Formula	Symmetry	System	Theory	Result
LaMg4Ir	R3, No. 146	(10-14) surface plane	an ML model of the study of adsorption in HSE06 (starting from r2SCAN+rVV10's structures)	adsorption energy of S by HSE06 -2.72 eV
Zn8Sc15CoO32	Pm, No. 6	-	ML-DFT (r2SCAN)	shear modulus 67 GPa